SiO$_2$–K$_2$O–Na$_2$O glass (75 mol% SiO$_2$, 21.9 mol% K$_2$O, 3.1 mol% Na$_2$O) by ML-r2SCAN+rVV10 (remark: a learned potential made the glass) => formation energy -2.79 eV/atom
Sb$_{32}$Se$_{45}$S$_{23}$ glass (at.%) by ML-r2SCAN+rVV10 (remark: a learned potential made the glass) => formation energy -0.12 eV/atom
amorphous C53H20B27 at 2.213 g/cm³ by ML-r2SCAN+rVV10 (remark: a learned potential made the glass) => formation energy 0.32 eV/atom
Ge$_5$Sb$_{12}$Se$_{83}$ glass (at.%) by ML-r2SCAN+rVV10 (remark: a learned potential made the glass) => formation energy -0.02 eV/atom
Ta$_2$O$_5$–SiO$_2$–Al$_2$O$_3$ glass (60.5 mol% Ta$_2$O$_5$, 31.9 mol% SiO$_2$, 7.6 mol% Al$_2$O$_3$) by ML-r2SCAN+rVV10 (remark: a learned potential made the glass) => formation energy -3.02 eV/atom
non-crystalline Zr$_{77}$Ta$_{10}$Si$_{13}$ (at.%) by ML-r2SCAN (remark: a learned potential made the glass) => formation energy -0.13 eV/atom
Al$_2$O$_3$–SiO$_2$ glass (52.7 mol% Al$_2$O$_3$, 47.3 mol% SiO$_2$) by ML-r2SCAN+rVV10 (remark: a learned potential made the glass) => formation energy -3.11 eV/atom
non-crystalline Co$_{54}$Ni$_{14}$Si$_{16}$B$_{16}$ (at.%) by ML-r2SCAN (remark: a learned potential made the glass) => formation energy -0.11 eV/atom
amorphous Ga59Zn23Ge18 oxide by ML-r2SCAN+rVV10 (remark: a learned potential made the glass) => formation energy -1.87 eV/atom
La$_2$O$_3$–Ta$_2$O$_5$–HfO$_2$–MgO glass (48.3 mol% La$_2$O$_3$, 21.2 mol% Ta$_2$O$_5$, 18.6 mol% HfO$_2$, 11.9 mol% MgO) by ML-r2SCAN+rVV10 (remark: a learned potential made the glass) => formation energy -3.56 eV/atom
amorphous Co61Ta25Y14 by ML-r2SCAN (remark: a learned potential made the glass) => formation energy 0.06 eV/atom
amorphous La67Zr33 oxide by ML-r2SCAN+rVV10 (remark: a learned potential made the glass) => formation energy -3.72 eV/atom
amorphous Sb36Ag34Te30 by ML-r2SCAN+rVV10 (remark: a learned potential made the glass) => formation energy 0.06 eV/atom
SnO$_2$–ZnO–MgO glass (56 mol% SnO$_2$, 25 mol% ZnO, 19 mol% MgO) by ML-r2SCAN+rVV10 (remark: a learned potential made the glass) => formation energy -1.90 eV/atom
amorphous Ge27Ga15Si51S7 by ML-r2SCAN+rVV10 (remark: a learned potential made the glass) => formation energy 0.06 eV/atom
Y$_{45}$Ta$_{22}$Si$_{23}$H$_{10}$ glass (at.%, density 1.703 g/cm³) by ML-r2SCAN+rVV10 (remark: a learned potential made the glass) => formation energy -0.28 eV/atom
Mg$_{31}$Te$_{61}$Se$_8$ glass (at.%) by ML-r2SCAN+rVV10 (remark: a learned potential made the glass) => formation energy -0.50 eV/atom
amorphous Ni44Mg22H29N5 at 2.226 g/cm³ by ML-r2SCAN+rVV10 (remark: a learned potential made the glass) => formation energy -0.04 eV/atom
amorphous W11Ag67Te22 by ML-r2SCAN+rVV10 (remark: a learned potential made the glass) => formation energy 0.18 eV/atom
Sb$_{51}$Te$_9$Se$_{40}$ glass (at.%) by ML-r2SCAN+rVV10 (remark: a learned potential made the glass) => formation energy -0.09 eV/atom
HfO$_2$–GeO$_2$–In$_2$O$_3$ glass (47 mol% HfO$_2$, 43.7 mol% GeO$_2$, 9.3 mol% In$_2$O$_3$) by ML-r2SCAN+rVV10 (remark: a learned potential made the glass) => formation energy -2.60 eV/atom
amorphous Nb62Co24Zr10B4 by ML-r2SCAN (remark: a learned potential made the glass) => formation energy 0.07 eV/atom
Sn$_{28}$Te$_{72}$ glass (at.%) by ML-r2SCAN+rVV10 (remark: a learned potential made the glass) => formation energy -0.02 eV/atom
amorphous Si86C12N2 at 2.417 g/cm³ by ML-r2SCAN+rVV10 (remark: a learned potential made the glass) => formation energy 0.24 eV/atom